A fitted model's guesses for known or invented materials (not simulated directly):

Calculations on Pb3CaS4 [No. 164] with ML-DD-r²SCANH with spin-orbit coupling yield an estimated band gap Eg of 1.1 eV.

Calculations on Y on Sr's site in Sr3Y2P4 [C2/c] with ML-r²SCAN with HSE06 band edges (remark: further charges may be stable) yield a (+1/0) thermodynamic transition level above the valence band edge of 1.5 eV.

Calculations on HfZrAlZn [Amm2] with ML-r2SCAN yield a free-carrier plasma frequency of 3.7 eV.

Calculations on paired Y-on-Fe and Fe-on-Y antisites in AlFe11Y [No. 129] (charge: 0) with ML-r2SCAN yield a formation energy of a close antisite pair of 2.2 eV.

With ML-r²SCAN+rVV10, we obtain for AuSc4As3 [No. 147] a heat of formation of -1.3 eV atom⁻¹.

Calculations on CSiTe [No. 166] with ML-G0W0 with spin-orbit coupling yield an estimated band gap Eg of 0.8 eV.

Calculations on Rh2ZrCa2 [No. 139] with ML-r2SCAN yield a heat of formation of -0.5 eV atom⁻¹.

With ML-r²SCAN+rVV10, we obtain for oP10-CrB4 (101) on a cubic ZrIr3 (100) substrate (remark: this method failed a lab check) an ideal work of separation of 5.2 J m-2.

With ML-r²SCAN+rVV10, we obtain for TaMnTl6S8 [No. 215] (remark: without LO-TO splitting) a maximum zone-center phonon frequency (no LO-TO splitting) of 434 cm-1.

With ML-HSE06, we obtain for Ti on the Cu site (Ti_Cu) in GaCuSeS [No. 24] (remark: further charges may be stable) a (+1/0) thermodynamic transition level above the valence band edge of 1.5 eV.

With ML-DD-RSH-CAM, we obtain for Sb on the Sn site (Sb_Sn) in Sn2MgO5 [No. 63] (remark: further charges may be stable) a (+1/0) thermodynamic transition level above the valence band edge of 5.2 eV.

Calculations on N on the Te site (N_Te) in ZnLi2CTe4 [No. 121] (in the growth environment that most promotes this defect) with ML-r²SCAN+rVV10 with HSE06 band edges (remark: further charges may be stable) yield a formation energy with the Fermi level at midgap of 3.4 eV.